Surrogate-model predictions

With ML-estimated r²SCAN+rVV10, we obtain for tetragonal SrO₂(001) with a tetragonal W₂B(001) overlayer (remark: this method failed a lab check: work of separation) a work of separation of 5.64 J/m².
Calculations on cubic CdF₂(111) with an antifluorite Ir₂P(111) overlayer with ML-estimated r²SCAN+rVV10 (remark: this method failed a lab check: work of separation) yield a work of separation of 0.73 J/m².